Output of a DFT surrogate for real and hypothetical materials

Crystal  Space group  Method  Degree of spin polarization of the current [%]
Sc6Mn3Cu23Ru  P3m1  ML-r²SCAN  4